Estimated by a model fitted to DFT

Compound	Functional	Remark	Work of separation [J/m²]
Sc₃InN(100)/HfSiS(001)	ML-predicted r2SCAN+rVV10	-	1.4
Pt(001)/ZnF₂(110) stack	ML-predicted r2SCAN+rVV10	this method failed a lab check: a work of adhesion's change between two substrates	0.6
W₅Si₃(110)/YNi₂(100)	ML-predicted r2SCAN+rVV10	-	3.7
P4/mmm FePt(100) on I4/mmm TiGa3(112)	ML-predicted r2SCAN+rVV10	-	3.9
CuPd(110)/SrHfO₃(001) stack	ML-predicted r2SCAN+rVV10	this method failed a lab check: a work of adhesion's change between two substrates	1.3
Im-3m W(110) on Fm-3m HfB12(110)	ML-predicted r2SCAN+rVV10	-	5.7
Ce(001) on VC(110) (rock salt structure)	ML-predicted r2SCAN+rVV10	this method has passed no lab check, and failed one on pairs that react	4.5
NbB₂(101̄1)/ScB₂(101̄1)	ML-predicted r2SCAN+rVV10	-	5.6
CaSO₄(100)/Mg₂Si(110)	ML-predicted r2SCAN+rVV10	-	0.7
CuAu(001)/Ir₂P(100)	ML-predicted r2SCAN+rVV10	-	4.3
Ta(100)/CoSn₂(110)	ML-predicted r2SCAN+rVV10	-	3.8
P63mc AlN(10-10) on Fddd RuAl2(101)	ML-predicted r2SCAN+rVV10	-	2.1